This document contains no calculations or measurements, only machine-learned estimates of what each named method would give. Some random noise has been added.

Checked the estimated HSE06 complex binding energy for neutral defects (isolated defects minus complex) for a defect pair of a Hf dopant on a Ge site and the Fe interstitial in zinc-blende SiGe (ordered alloy) and got about 1.9 eV.
Estimated complex binding energy (energy released on pairing) for neutral pair from neutral constituents for a pair made of an O-site vacancy and an As-on-Ti substitution (VO–AsTi) in anatase (titanium(IV) oxide) (estimated HSE06): 1.1 eV.
System: a layer of Cu(001) on a substrate of ZrO2-terminated cubic perovskite-type BaZrO3(001) with 5.7e14 atoms/cm² of Cl sandwiched between them (remark: not checked against measurements); functional: estimated r2SCAN; work of separation after relaxation: about 0.26 J/m2.
The segregation energy (best interface site versus semiconductor bulk, negative values favour pile-up) obtained with estimated r2SCAN for the Te_Ge substitutional defect at the junction of YC2 and Ge(111) (remark: an idealized interface) is about -2.9 eV.
In estimated HSE06, the interstitial binding energy (relative to the existing neutral cluster and a distant neutral interstitial, positive if bound) associated with the Zn interstitial bound to a cluster of four B substituted next to a vacancy in Ge is 3.7 eV.
With estimated r2SCAN, the segregation energy (best interface site versus semiconductor bulk, negative values favour pile-up) for an interface between ZrB12 and Si(110) containing Bi on the Si sublattice (remark: an idealized interface) is -0.5 eV.
The relaxed work of separation (cost per unit area of detaching the film, with the impurity on the more favourable face) for the Au(111)/Mo-terminated CuAl2-type Mo2B(001) interface with 2/3 ML of N (remark: not checked against measurements), according to estimated r2SCAN, is 0.6 J/m2.
In the case of the TiN(001)/TaN(11-20) (ε-TaN type) stack with S at an areal density of 7.7 nm^-2 between the layers (remark: this method has passed no lab check, and failed one on pairs that react), the relaxed work of separation from estimated r2SCAN+rVV10 is about 0.5 J/m2.
The estimated r2SCAN+rVV10 functional places the relaxed work of separation for the In(101)/Mo-terminated cubic perovskite-type SrMoO3(001) boundary decorated with an amount of C equivalent to 3/4 ML (remark: this method has passed no lab check, and failed one on pairs that react) at about 0.7 J/m2.
Within estimated r2SCAN, the segregation energy (dopant energy at the best interface site minus that inside the semiconductor) for B occupying one Si site at the buried interface of NiAs2-covered Si(001) (remark: an idealized interface) comes to -0.8 eV.
What does estimated r2SCAN+rVV10 give for the relaxed work of adhesion of the Rh(111)/SiO2(111) (α-cristobalite type) junction incorporating 12.4 Mn atoms per square nanometre (remark: this method failed a lab check: a work of adhesion's change between two substrates)? 1.55 J/m2.
Note that the estimated HSE06 binding energy of the complex (neutral pair from neutral constituents, energy cost of separating the pair) for the tin-iron pair (Sn$_{\mathrm{N}}$–Fe$_{\mathrm{Si}}$) in sinoite (Si$_{2}$N$_{2}$O) is 4.84 eV.
This section concerns a ruthenium–copper defect pair (RuTi–CuTi) in rutile (titanium(IV) oxide), whose Eb (positive if bound) for neutral pair from neutral constituents in estimated HSE06 is 0.91 eV.
Within the estimated HSE06 approximation, the binding energy (positive if they attract) (between neutral defects) for carbon in an interstitial position complexed with the sulfur self-interstitial in molybdenite (MoS2) (P6_3/mmc) takes the value about 0.18 eV.
Q: What is the estimated r2SCAN bulk-to-interface segregation energy for Te substituting for Si at the boundary between Si(001) and a film of Zr3In (relaxed from COD 1539279) (remark: an idealized interface)? A: -3.12 eV.
Modelling the Co(0001)/X2 oxyorthosilicate-type Y2SiO5(-111) junction incorporating C at an areal density of 11.9 nm^-2 (remark: not checked against measurements) with estimated r2SCAN, one finds that the relaxed separation work is about 0.7 J/m2.
Our estimated r2SCAN estimate of the dopant segregation energy for the Cl interstitial at the buried interface of LaGe (relaxed from COD 7222537)-covered Si(110) (remark: an idealized interface) is -2.55 eV.
For the relaxed separation work (lower of the values for leaving the impurity on the film or on the substrate) for a film of Ta(110) on ZrO2(101) (tetragonal zirconia type) with 1.3e15 N atoms per square centimetre at the interface (remark: not checked against measurements), the estimated r2SCAN value is about 0.5 J/m2.
